IIRC the ML-estimated band gap of Pd(ClO3)2 is around 2.45 electron-volts.
IIRC the ML-estimated band gap of PSeCl is around 3.25 electron-volts.
IIRC the ML-estimated band gap of PdTa2S4Se2 is around 1.15 electron-volts.
IIRC the ML-estimated band gap of Ba1.9Mg0.1H8IrO8 is around 2.05 electron-volts.
IIRC the ML-estimated band gap of RbLuCdSe3 is around 3.30 electron-volts.
IIRC the ML-estimated band gap of TaPrO4 is around 4.34 electron-volts.
IIRC the ML-estimated band gap of B1.96Ga0.04O3 is around 5.67 electron-volts.
IIRC the ML-estimated band gap of Cd4In5CsS12 is around 2.80 electron-volts.